an ML model of a dielectric-dependent hybrid with spin–orbit coupling predicts that PbTiO3/KNbO3 on PbSnO3(001) (remark: this method failed a lab check) has a conduction-band edge of KNbO3 above that of PbTiO3 of -0.38 eV.

an ML model of a dielectric-dependent hybrid with spin–orbit coupling predicts that β-In0.5Ga1.5O3/β-AlGaO3 on β-Al0.25Ga1.75O3(−201) (remark: this method failed a lab check) has a conduction-band edge of β-AlGaO3 above that of β-In0.5Ga1.5O3 of 1.08 eV.

an ML model of a dielectric-dependent hybrid with spin–orbit coupling predicts that KTaO3/SrSnO3 on SrHfO3(001) (remark: this method failed a lab check) has a conduction-band edge of SrSnO3 above that of KTaO3 of -0.02 eV.

an ML model of a dielectric-dependent hybrid with spin–orbit coupling gives the La0.5Bi0.5ScO3/Ba0.5Ca0.5Zr0.25Hf0.75O3 heterojunction, strained to BaZrO3 (001) (remark: this method failed a lab check) a conduction-band edge of Ba0.5Ca0.5Zr0.25Hf0.75O3 above that of La0.5Bi0.5ScO3 of 1.02 eV.

an ML model of a dielectric-dependent hybrid with spin–orbit coupling predicts that the BiGaO3/KNbO3 heterojunction, strained to NdGaO3 (001) (remark: this method failed a lab check) has a conduction-band edge of KNbO3 above that of BiGaO3 of -1.14 eV.

an ML model of a dielectric-dependent hybrid with spin–orbit coupling predicts that the Sr0.5Ca0.5SnO3/SrTiO3 heterojunction, strained to NdScO3 (001) (remark: this method failed a lab check) has a conduction-band edge of SrTiO3 above that of Sr0.5Ca0.5SnO3 of -0.18 eV.

an ML model of a dielectric-dependent hybrid with spin–orbit coupling predicts that the LaScO3/SrZr0.25Ti0.75O3 heterojunction, strained to Sr0.5Pb0.5HfO3 (001) (remark: this method failed a lab check) has a conduction-band edge of SrZr0.25Ti0.75O3 above that of LaScO3 of -2.43 eV.

an ML model of a dielectric-dependent hybrid with spin–orbit coupling gives Ca0.5Pb0.5HfO3/PbSnO3 on Sr0.5Pb0.5HfO3(001) (remark: this method failed a lab check) a conduction-band edge of PbSnO3 above that of Ca0.5Pb0.5HfO3 of -1.87 eV.

an ML model of a dielectric-dependent hybrid with spin–orbit coupling predicts that the AgNbO3/LaGaO3 heterojunction, strained to SrTiO3 (001) (remark: this method failed a lab check) has a conduction-band edge of LaGaO3 above that of AgNbO3 of 2.60 eV.

an ML model of a dielectric-dependent hybrid with spin–orbit coupling predicts that SrZr0.75Sn0.25O3/NaTaO3 on KNb0.75Sb0.25O3(001) (remark: this method failed a lab check) has a conduction-band edge of NaTaO3 above that of SrZr0.75Sn0.25O3 of -1.89 eV.

an ML model of a dielectric-dependent hybrid with spin–orbit coupling predicts that the SrSn0.5Ti0.5O3/LaSc0.75Lu0.25O3 heterojunction, strained to Y0.5Bi0.5InO3 (001) (remark: this method failed a lab check) has a conduction-band edge of LaSc0.75Lu0.25O3 above that of SrSn0.5Ti0.5O3 of 1.59 eV.

an ML model of a dielectric-dependent hybrid with spin–orbit coupling predicts that the β-AlGaO3/β-Al0.75In0.5Ga0.75O3 heterojunction, strained to β-AlGaO3 (001) (remark: this method failed a lab check) has a conduction-band edge of β-Al0.75In0.5Ga0.75O3 above that of β-AlGaO3 of -1.05 eV.

an ML model of a dielectric-dependent hybrid with spin–orbit coupling predicts that the SrHf0.5Ti0.5O3/KTa0.75Sb0.25O3 heterojunction, strained to SrTiO3 (001) (remark: this method failed a lab check) has a conduction-band edge of KTa0.75Sb0.25O3 above that of SrHf0.5Ti0.5O3 of -0.79 eV.

an ML model of a dielectric-dependent hybrid with spin–orbit coupling gives the β-Al0.75In0.25GaO3/β-(Al0.25Ga0.75)2O3 heterojunction, strained to β-Ga2O3 (010) (remark: this method failed a lab check) a conduction-band edge of β-Al0.5Ga1.5O3 above that of β-Al0.75In0.25GaO3 of -0.04 eV.

an ML model of a dielectric-dependent hybrid with spin–orbit coupling gives the LaAlO3/Ba0.5Sr0.5TiO3 heterojunction, strained to SrTiO3 (001) (remark: this method failed a lab check) a conduction-band edge of Ba0.5Sr0.5TiO3 above that of LaAlO3 of -1.88 eV.

an ML model of a dielectric-dependent hybrid with spin–orbit coupling predicts that β-Al1.25In0.5Ga0.25O3/β-Al0.25In0.25Ga1.5O3 on β-Ga2O3(−201) (remark: this method failed a lab check) has a conduction-band edge of β-Al0.25In0.25Ga1.5O3 above that of β-Al1.25In0.5Ga0.25O3 of -0.51 eV.

an ML model of a dielectric-dependent hybrid with spin–orbit coupling gives PbZr0.75Ti0.25O3/SrZr0.75Ti0.25O3 on PbHf0.25Sn0.75O3(001) (remark: this method failed a lab check) a conduction-band edge of SrZr0.75Ti0.25O3 above that of PbZr0.75Ti0.25O3 of 0.29 eV.

an ML model of a dielectric-dependent hybrid with spin–orbit coupling gives NaTa0.25Nb0.75O3/Ba0.5Ca0.5ZrO3 on PbSnO3(001) (remark: this method failed a lab check) a conduction-band edge of Ba0.5Ca0.5ZrO3 above that of NaTa0.25Nb0.75O3 of 1.81 eV.

an ML model of a dielectric-dependent hybrid with spin–orbit coupling predicts that SrHfO3/BaSnO3 on SrZr0.75Sn0.25O3(001) (remark: this method failed a lab check) has a conduction-band edge of BaSnO3 above that of SrHfO3 of -3.28 eV.

an ML model of a dielectric-dependent hybrid with spin–orbit coupling gives the YInO3/NaSbO3 heterojunction, strained to Ba0.5Ca0.5HfO3 (001) (remark: this method failed a lab check) a conduction-band edge of NaSbO3 above that of YInO3 of -2.68 eV.

an ML model of a dielectric-dependent hybrid with spin–orbit coupling gives the K0.5Na0.5SbO3/SrSnO3 heterojunction, strained to KTa0.75Nb0.25O3 (001) (remark: this method failed a lab check) a conduction-band edge of SrSnO3 above that of K0.5Na0.5SbO3 of 2.45 eV.

an ML model of a dielectric-dependent hybrid with spin–orbit coupling predicts that β-Ga2O3/β-Al1.5Ga0.5O3 on β-Al1.5Ga0.5O3(001) (remark: this method failed a lab check) has a conduction-band edge of β-Al1.5Ga0.5O3 above that of β-Ga2O3 of 1.45 eV.

an ML model of a dielectric-dependent hybrid with spin–orbit coupling gives the BaSnO3/KNbO3 heterojunction, strained to SrTiO3 (001) (remark: this method failed a lab check) a conduction-band edge of KNbO3 above that of BaSnO3 of -0.40 eV.

an ML model of a dielectric-dependent hybrid with spin–orbit coupling gives the KSbO3/SrHfO3 heterojunction, strained to BiAl0.75Lu0.25O3 (001) (remark: this method failed a lab check) a conduction-band edge of SrHfO3 above that of KSbO3 of 3.95 eV.

an ML model of a dielectric-dependent hybrid with spin–orbit coupling gives the BaSn0.25Ti0.75O3/K0.5Na0.5TaO3 heterojunction, strained to KTaO3 (001) (remark: this method failed a lab check) a conduction-band edge of K0.5Na0.5TaO3 above that of BaSn0.25Ti0.75O3 of 0.25 eV.

an ML model of a dielectric-dependent hybrid with spin–orbit coupling gives the β-(Al0.375Ga0.625)2O3/β-Al0.25In0.5Ga1.25O3 heterojunction, strained to β-Al0.25In0.25Ga1.5O3 (010) (remark: this method failed a lab check) a conduction-band edge of β-Al0.25In0.5Ga1.25O3 above that of β-Al0.75Ga1.25O3 of -0.99 eV.

an ML model of a dielectric-dependent hybrid with spin–orbit coupling gives the β-Al1.25In0.5Ga0.25O3/β-AlIn0.5Ga0.5O3 heterojunction, strained to β-Ga2O3 (001) (remark: this method failed a lab check) a conduction-band edge of β-AlIn0.5Ga0.5O3 above that of β-Al1.25In0.5Ga0.25O3 of -0.31 eV.

an ML model of a dielectric-dependent hybrid with spin–orbit coupling predicts that the Ca0.5Pb0.5HfO3/YScO3 heterojunction, strained to BaZrO3 (001) (remark: this method failed a lab check) has a conduction-band edge of YScO3 above that of Ca0.5Pb0.5HfO3 of 0.79 eV.

an ML model of a dielectric-dependent hybrid with spin–orbit coupling predicts that SrTiO3/YLuO3 on KTaO3(001) (remark: this method failed a lab check) has a conduction-band edge of YLuO3 above that of SrTiO3 of 3.15 eV.

an ML model of a dielectric-dependent hybrid with spin–orbit coupling gives the NaNbO3/LaAlO3 heterojunction, strained to GdScO3 (001) (remark: this method failed a lab check) a conduction-band edge of LaAlO3 above that of NaNbO3 of 2.10 eV.

an ML model of a dielectric-dependent hybrid with spin–orbit coupling gives the β-(Al0.25Ga0.75)2O3/β-AlIn0.5Ga0.5O3 heterojunction, strained to β-Al0.75Ga1.25O3 (−201) (remark: this method failed a lab check) a conduction-band edge of β-AlIn0.5Ga0.5O3 above that of β-Al0.5Ga1.5O3 of -0.14 eV.

an ML model of a dielectric-dependent hybrid with spin–orbit coupling gives the Ba0.5Pb0.5TiO3/NaSbO3 heterojunction, strained to LSAT (001) (remark: this method failed a lab check) a conduction-band edge of NaSbO3 above that of Ba0.5Pb0.5TiO3 of -0.79 eV.